Output of a DFT surrogate for materials that may not exist.

| Formula | Symmetry | System | Method | Remark | Result |
|---|---|---|---|---|---|
| Cd0.6875Hg0.3125S–InP heterointerface, coherently strained to (001)-oriented AlAs0.25Sb0.75 | - | - | ML-HSE06 + spin-orbit coupling | this method failed a lab check | electron barrier from the first layer into the second 0.4 eV |
| two-layer MgIn2Te4 | - | - | ML-r2SCAN+rVV10 | this method failed a lab check | work of separation 0.24 J/m² |
| Ca3Al6In5N13 | Cc | temperature: 300 K | ML-r2SCAN | - | isotopically pure lattice thermal conductivity 9 W/(m K) |
| Cu3Au(111) on MoN-ended MoN(11−20) (δ-MoN structure) | - | - | ML-r2SCAN+rVV10 | this method failed a lab check | work of separation 2.7 J/m² |
| In0.6875Ga0.3125As0.5P0.5/In0.1875Al0.625Ga0.1875P on Zn0.375Cd0.625Se(001) | - | - | ML-HSE06 + spin-orbit coupling | this method failed a lab check | hole barrier from the first layer into the second 0.3 eV |
| yttrium trichloride (YCl3) | C2/m | - | ML-r2SCAN+rVV10 | without LO-TO splitting | highest zone-center phonon frequency 293 cm⁻¹ |
| LaPd12Bi3 | P4/mmm | - | ML-r2SCAN | - | plasma frequency 3.0 eV |
| Y10Sc10S19 | I4/m | - | ML-r2SCAN+rVV10 | - | bulk modulus 102 GPa |
| MgZrZn | Fddd | (001) slab | ML-RPBE | - | adsorption energy of H by RPBE -0.6 eV |
| HfAs2Se6 | R3 | - | ML-r2SCAN+rVV10 | - | mean electron effective mass 0.9 electron masses |
| K2Si2CaCl6 | C2/m | - | ML-r2SCAN+U+rVV10 | - | mean electron effective mass 0.8 electron masses |
| Dy2Mn3Sb3O14 | C2/m | - | ML-r2SCAN+U | - | formation energy -2.4 eV per atom |
| CdIn2 | Cmcm | (130) slab | ML-r2SCAN+rVV10 | - | work function 4.0 eV |
| amorphous Sb71Al19Sr10 oxynitride with 39% N | - | - | ML-r2SCAN with HSE06's shift | a learned potential made the glass; this method failed a lab check | predicted Tauc gap 2.8 eV |
| P4/mmm SrNb4O6(001) on P41212 SiO2(001) | - | - | ML-r2SCAN+rVV10 | this method failed a lab check | work of separation 2.1 J/m² |
| a-ZrO2 covered by crystalline IrMo | - | - | ML-r2SCAN | a learned potential made the glass | unrelaxed work of separation 3.0 J/m² |
| AlSb0.25As0.75–InP0.75As0.25 heterointerface, coherently strained to (110)-oriented GaAs | - | - | ML-HSE06 + spin-orbit coupling | this method failed a lab check | electron barrier from the first layer into the second -0.2 eV |
| Ba2TiSnGe2O10 | P-1 | F on O's site | ML-r2SCAN with HSE06 band edges | further charges may be stable | transition level above valence band (+1/0) 3.8 eV |
| CsSnSbF6 | P3 | - | ML-HSE06 | - | electronic permittivity 2.6 |
| Zr2Pt2GaSb | I-42d | oxygen at the antimony position | ML-r2SCAN with HSE06 band edges | further charges may be stable | transition level above valence band (0/-1) 0.6 eV |
| LiBaPuS3 | Cmcm | neutral missing plutonium atom, Pu-rich | ML-r2SCAN+rVV10 | - | formation energy 5.7 eV |
| Y3Co2Si3 | Cmcm | Y_i diffusion, path: the easiest | ML-r2SCAN on a learned potential's paths | - | migration barrier 0.8 eV |
| titanium hafnium silicon scandium oxide glass (Ti0.38Hf0.32Si0.21Sc0.09O1.955) | - | - | ML-r2SCAN+rVV10 | a learned potential made the glass | density 5.4 g/cm³ |
| MgBON glass (50.1 at.% Mg, 3.2 at.% B, 30.4 at.% O and 16.3 at.% N) | - | - | ML-r2SCAN | a learned potential made the glass | static dielectric constant 11 |